Estimated by a model fitted to DFT

With ML-predicted r2SCAN+rVV10, we obtain for triclinic HfZrO4(101) [baddeleyite (-101)] covered by Pb(100) (remark: this method failed a lab check: work of separation) a separation work of 0.6 J m-2.

Calculations on ZrRu(100) covered by LaMg(111) with ML-predicted r2SCAN+rVV10 yield a separation work of 3.8 J m-2.

With ML-predicted r2SCAN+rVV10, we obtain for RbBr(100) covered by Sr(10-10) (remark: this method failed a lab check: work of separation) a separation work of 0.2 J m-2.

Calculations on ZnIn2Te4(100) covered by Ca4As2O(001) with ML-predicted r2SCAN+rVV10 yield a separation work of 0.5 J m-2.

With ML-predicted r2SCAN+rVV10, we obtain for Pt2Si(101) covered by YRh2(111) a separation work of 3.4 J m-2.

With ML-predicted r2SCAN+rVV10, we obtain for BaHI(001) covered by Sn(100) (remark: this method failed a lab check: work of separation) a separation work of 0.2 J m-2.

With ML-predicted r2SCAN+rVV10, we obtain for ZnO(10-10) covered by MgO2H2(0001) a separation work of 1 J m-2.

With ML-predicted r2SCAN+rVV10, we obtain for P63/mmc Er(10-10) on P63/mmc Cr2AlC(0001) a separation work of 3.5 J m-2.

Calculations on cubic BN(100) covered by TiSi(210) with ML-predicted r2SCAN+rVV10 (remark: this method failed a lab check: work of separation) yield a separation work of 2.6 J m-2.

With ML-predicted r2SCAN+rVV10, we obtain for NbB(001) covered by Ag3Sn(021) a separation work of 2.6 J m-2.

With ML-predicted r2SCAN+rVV10, we obtain for TaN(11-20) [P-62m] covered by Ti3AlC(100) a separation work of 4 J m-2.

With ML-predicted r2SCAN+rVV10, we obtain for Pm-3m SrMg(110) on I4/mmm Sm2O2Te(103) (remark: this method failed a lab check: work of separation) a separation work of 1.1 J m-2.

With ML-predicted r2SCAN+rVV10, we obtain for TiO2(112) [I41/amd] covered by Rh(111) (remark: this method failed a lab check: work of separation) a separation work of 1 J m-2.

Calculations on Cu(001)/MnP-type NiGe(111) with ML-predicted r2SCAN+rVV10 (remark: this method has passed no lab check, and failed one on pairs that react) yield an ideal work of separation (W_sep) of 2.7 J m-2.

With ML-predicted r2SCAN+rVV10, we obtain for In(001) covered by Ca(110) a separation work of 1.8 J m-2.

With ML-predicted r2SCAN+rVV10, we obtain for C2/m CoGe(110) on Ibam SiS2(010) (remark: this method failed a lab check: work of separation) a separation work of 0.7 J m-2.

With ML-predicted r2SCAN+rVV10, we obtain for AlB2-type YSi2(11-20) covered by PtSi(100) a separation work of 2.1 J m-2.

With ML-predicted r2SCAN+rVV10, we obtain for I4/mcm Ta5Si3(211) on Fm-3m RbI(100) (remark: this method failed a lab check: work of separation) a separation work of 0.5 J m-2.

With ML-predicted r2SCAN+rVV10, we obtain for ThTe(110) covered by HfMo2(110) a separation work of 3 J m-2.

With ML-predicted r2SCAN+rVV10, we obtain for InTe(111) covered by Ir(100) a separation work of 2.8 J m-2.

Calculations on ScSb(100) covered by TaN(11-20) [P-6m2] with ML-predicted r2SCAN+rVV10 yield a separation work of 2.2 J m-2.

With ML-predicted r2SCAN+rVV10, we obtain for FePd(101) covered by Co2MnGa(110) a separation work of 3.9 J m-2.

With ML-predicted r2SCAN+rVV10, we obtain for TiS2(0001) covered by YOF(0001) a separation work of 0.3 J m-2.

With ML-predicted r2SCAN+rVV10, we obtain for TiTc(110) covered by NbTe4(100) a separation work of 1.9 J m-2.

Calculations on CaP(10-10) covered by cubic TaN(100) with ML-predicted r2SCAN+rVV10 (remark: this method failed a lab check: work of separation) yield a separation work of 1.6 J m-2.

Calculations on Cs2PtCl6(111) covered by Ge4As2Te7(0001) with ML-predicted r2SCAN+rVV10 yield a separation work of 0.2 J m-2.

With ML-predicted r2SCAN+rVV10, we obtain for P-3m1 Ti2O(01-11) on Fm-3m Pb(111) a separation work of 1.7 J m-2.

With ML-predicted r2SCAN+rVV10, we obtain for Ru2Si(001) covered by FePt(001) a separation work of 4.4 J m-2.

Calculations on TiS3(001) covered by Tm(10-11) with ML-predicted r2SCAN+rVV10 (remark: this method failed a lab check: work of separation) yield a separation work of 3.9 J m-2.

Calculations on ZrRh3(100) covered by Zr5Ge3(10-10) with ML-predicted r2SCAN+rVV10 yield a separation work of 4.9 J m-2.

With ML-predicted r2SCAN+rVV10, we obtain for PtSb(10-10) covered by CoGa(110) a separation work of 1.8 J m-2.

Calculations on AlInP2(100) [zincblende (110)] covered by Ge3N4(10-10) with ML-predicted r2SCAN+rVV10 yield a separation work of 2.3 J m-2.